Within ML-r2SCAN+rVV10, glassy Al$_{0.52}$Si$_{0.48}$O$_{1.22}$N$_{0.34}$ (remark: a learned potential made the glass) is found to have a density of 2.86 g/cc.